Surrogate-model predictions

Q: What does ML-r²SCAN+rVV10 give for a NbAs(101) [I4₁md]/RbHgF₃(100) [Pm3̄m] junction (remark: this method failed a lab check: work of separation)?
A: The W_sep is 2.55 J/m^2.

Task: estimate the ML-r²SCAN+rVV10 result for a Co₂FeAl(110) [Fm3̄m]/MoC(101̄0) [P6̄m2] junction.
Answer: W_sep 4.87 J/m^2

Task: estimate the ML-r²SCAN+rVV10 result for a Sn(100) [I4₁/amd]/ThRh₃(110) [Pm3̄m] junction.
Answer: W_sep 3.73 J/m^2

Task: estimate the ML-r²SCAN+rVV10 result for a Ru₂Si(010) [Pnma]/MgMoN₂(0001) [P6₃/mmc] junction (remark: this method failed a lab check: work of separation).
Answer: W_sep 2.24 J/m^2

Task: estimate the ML-r²SCAN+rVV10 result for a MgCu₂(110) [Fd3̄m]/Ag₂O(100) [Pn3̄m] junction (remark: this method failed a lab check: work of separation).
Answer: W_sep 3.34 J/m^2

Task: estimate the ML-r²SCAN+rVV10 result for a HfSiO₄(100) [I4₁/amd]/TlInS₂(0001) [P6₃/mmc] junction.
Answer: W_sep 0.3 J/m^2

Task: estimate the ML-r²SCAN+rVV10 result for a Mo₃Ga(100) [Pm3̄n]/LaTe(100) [Fm3̄m] junction.
Answer: W_sep 1.95 J/m^2

Task: estimate the ML-r²SCAN+rVV10 result for Pm-3m ThTe(100) on Fd-3m CoCr2O4(100) (remark: this method failed a lab check: work of separation).
Answer: W_sep 4.7 J/m^2